Learned estimates of DFT results for materials that may not exist (not calculations):

TiTa₂Pt₃Re₄ (R3̄m, #166), (101̄7) surface | ML-r²SCAN | surface energy 2.67 J/m²
CuGa (P6̄m2, #187), (202̄1) surface | ML-r2SCAN+rVV10 | surface energy 1.17 J/m²
Li3GeAs3Te7 (R3), (01-12) surface | ML-r²SCAN | surface energy 0.20 J/m²
Mg₃Ag₃Te₃Se₃O₂₀ (P3̄1c, #163), (0001) surface | ML-r2SCAN+rVV10 | surface energy 0.34 J/m²
Ti3Rh (R-3m), (0001) surface | ML-r²SCAN | surface energy 2.06 J/m²
AgCdScGeSe₄ (I4̄, #82), (110) surface | ML-r²SCAN | surface energy 0.31 J/m²
Y2Pd4Al5 (Fmmm), (021) surface | ML-r2SCAN+rVV10 | surface energy 1.70 J/m²
Ca₃Mg₅F₁₆ (P2/c, #13), (110) surface | ML-r2SCAN+rVV10 | surface energy 0.83 J/m²
LaY₃Ni₉Ir₈Pd₃ (P4/mmm, #123), (100) surface | ML-r²SCAN | surface energy 1.97 J/m²
LiAlSnO₄ (I4̄, #82), (100) surface | ML-r²SCAN | surface energy 1.26 J/m²
Tl₃SbS₃ (R3m, #160), (112̄0) surface | ML-r2SCAN+rVV10 | surface energy 0.34 J/m²
Mo₉Ge₂Sb (P1, #1), (110) surface | ML-r²SCAN | surface energy 2.11 J/m²
Ru₃Os (P6₃/mmc, #194), (0001) surface | ML-r²SCAN | surface energy 2.97 J/m²
KMgP (Pnma, #62), (100) surface | ML-r²SCAN | surface energy 0.42 J/m²
Li₃Cu₄ (R3̄m, #166), (0001) surface | ML-r²SCAN | surface energy 0.77 J/m²
CeScS₃ (Pnma, #62), (100) surface | ML-r2SCAN+rVV10 | surface energy 0.95 J/m²
Tm₂CrS₄ (Pca2₁, #29), (010) surface | ML-r2SCAN+rVV10 | surface energy 0.92 J/m²
Fe₆₅Si₆₃ (Pm3̄m, #221), (111) surface | ML-r²SCAN | surface energy 2.03 J/m²
W₁₁P₄ (P1̄, #2), (1̄13) surface | ML-r²SCAN | surface energy 2.34 J/m²
Ta₂NiP₃ (R3̄m, #166), (0001) surface | ML-r²SCAN | surface energy 1.22 J/m²
GaAlAsP (I2₁2₁2₁, #24), (100) surface | ML-r²SCAN | surface energy 0.91 J/m²
BaAs₂O₆ (P3̄1m, #162), (101̄0) surface | ML-r2SCAN+rVV10 | surface energy 0.95 J/m²
Sb₂CdSe₄ (Pnma, #62), (210) surface | ML-r2SCAN+rVV10 | surface energy 0.34 J/m²
Y₆C₂AsSe₃ (C2/m, #12), (311̄) surface | ML-r²SCAN | surface energy 0.77 J/m²